{"formula": "GdHfB4", "sg": "P6/mmm", "case": "(0001) surface", "xc": "ML-r2SCAN meta-GGA", "r2SCAN-calculated adsorption energy E_ads for H2O [eV]": -1.29}
{"formula": "Cs2Sr2ZrO5", "sg": "Fdd2, orthorhombic", "xc": "ML-r²SCANh", "remark": "without LO-TO splitting", "ω_max(Γ) [1/cm]": 643}
{"formula": "ZnGeAsP", "sg": "I2_12_12_1, orthorhombic", "case": "As vacancy defect", "xc": "ML-DD-RSH-CAM", "remark": "further charges may be stable", "acceptor level (-/0) above E_v [eV]": 0.60}
{"formula": "AuIn2/AlN(10-10) metal-semiconductor junction", "xc": "ML-r2SCAN meta-GGA", "energy per unit interface area [J/m^2]": 2.10}
{"formula": "MgZnSn2As4", "sg": "I-4, tetragonal", "case": "Pd on the Zn site, in the growth that favours it most", "xc": "ML-r²SCAN+rVV10 with HSE06 band edges", "remark": "further charges may be stable", "formation energy (E_F = E_g/2) [eV]": 1.56}
{"formula": "Ca8PdIr2", "sg": "Cm, monoclinic", "xc": "ML-r2SCAN meta-GGA", "E_form [eV/atom]": -0.30}
{"formula": "HfIr2Al8", "sg": "R3m, rhombohedral", "xc": "ML-r2SCAN meta-GGA", "rigidity modulus [GPa]": 83}
{"formula": "P-3m1 CaZn2P2(0001) on Fm-3m Cu(111)", "xc": "ML-r²SCAN+rVV10", "remark": "this method failed a lab check", "ideal work of separation [J/m^2]": 1.79}